Estimated by a model fitted to DFT

a scandium(0001) coating on N-terminated ditantalum nitride (0001) was studied in estimated r2SCAN+rVV10 (remark: this method has passed no lab check, and failed one on pairs that react), where its ideal work of separation (W_sep) equals 4.5 J/m².

gallium phosphide (100) with a HoMg(100) overlayer was studied in estimated r2SCAN+rVV10 (remark: this method failed a lab check: work of separation), where its separation work equals 3.5 J/m².

Within estimated r2SCAN+rVV10, Fm-3m CoSi2(111) on P63/mmc Ho(0001) is found to have a separation work of 4.1 J/m².

Within estimated r2SCAN+rVV10, lanthanum dihydride (111) with a rhodium monotelluride (10-11) overlayer is found to have a separation work of 1.7 J/m².

SrP(10-10) with a lanthanum lutetium oxide (001) overlayer was studied in estimated r2SCAN+rVV10, where its separation work equals 1.3 J/m².

cubic germanium telluride (111) with a δ-NbN(100) overlayer was studied in estimated r2SCAN+rVV10 (remark: this method failed a lab check: work of separation), where its separation work equals 1 J/m².

Sc(0001) on LaScO3(010) (orthorhombic perovskite structure) was studied in estimated r2SCAN+rVV10 (remark: this method failed a lab check: a work of adhesion's change between two substrates), where its ideal work of separation (W_sep) equals 2.1 J/m².

Within estimated r2SCAN+rVV10, barium zincate (01-12) with a potassium aurate (010) overlayer is found to have a separation work of 0.4 J/m².